Machine-learning estimates, not calculations

α-Al2O3 (space group R-3c), Ba on Al's site next to Zn on Al's site by ML-predicted HSE06 -> pair binding energy (Ba_Al(+1) + Zn_Al(-1) → Ba_Al–Zn_Al(0)) 0.96 eV
wurtzite AlN (space group P63mc), Li_i defect and the Ti-on-Al substitution on neighbouring sites by ML-predicted HSE06 -> Fermi-level-dependent binding energy at mid-gap -0.47 eV
β-Ga2O3, interstitial Ga next to interstitial N by surrogate HSE06 -> Fermi-level-dependent binding energy at the host's own trapped hole's level -1.83 eV
polar orthorhombic HfO2 (space group Pca21), N_i defect adjacent to the As-on-O substitution by estimated HSE06 -> binding energy with the Fermi level at the host's own trapped hole's level -3.97 eV
α-quartz SiO2, V_O-Li_i complex by ML-HSE06 -> energy released by the reaction v_O(+2) + Li_i(+1) → v_O–Li_i(+3) -1.63 eV
diamond cubic Si (space group Fd-3m), 1NN complex of interstitial Cu with interstitial O by surrogate HSE06 -> charge-neutral pair binding energy 0.24 eV